ML estimates (not first-principles results):

1. Ti₂Nb₂VB₆ (100) [Cmmm, #65]: ML-DFT-r2SCAN surface energy 3.44 J/m2
2. amorphous As₂₇Ge₂₇S₂₂Te₂₄: ML-r²SCAN with HSE06's shift (remark: a learned potential made the glass; this method failed a lab check) estimated Tauc gap 0.82 eV
3. C₁₁H₇Cl₃Cu₂O [P-1, #2]: ML-r²SCAN+rVV10 estimated band gap 1.41 eV
4. Mg₄NiIn [C2/c, #15]: ML-DFT-r2SCAN bulk modulus 47.6 GPa
5. β-K2SO4-type Cs₂ZnCl₄: ML-r²SCAN+rVV10 shear modulus 7.2 GPa
6. amorphous Si₀.₇₃Y₀.₂₇OxNy (N/(N+O) = 0.63): ML-r²SCAN with HSE06's shift (remark: a learned potential made the glass; this method failed a lab check) estimated Tauc gap 4.42 eV
7. Fdd2 PdF₄(100) grown on P6₃/mmc BN(0001): ML-r²SCAN+rVV10 with HSE06 band edges valence offset (film less substrate) -1.55 eV
8. amorphous Si38Sn3Ti59: ML-r²SCAN+rVV10 (remark: a learned potential made the glass) formation energy -0.51 eV/atom
9. Ca₂Cu₃O₅ [Cmmm, #65], Caᵢ diffusion, ion charge: 2, path: the easiest: ML-HSE06 on a learned potential's paths migration barrier 1.28 eV
10. Cs₂PbC₁₄Bi₆ [P6/m, #175]: ML-r²SCAN+rVV10 estimated band gap 0.00 eV
11. Be4ZrN4 [P4/nmm], temperature: 300: ML-DFT-r2SCAN mean lattice thermal conductivity with one isotope of each element at 300 K by the Boltzmann equation in r2SCAN 14.9 W/(m K)
12. Rb₂MgSn [Cmcm, #63]: ML-DFT-r2SCAN static permittivity 15.2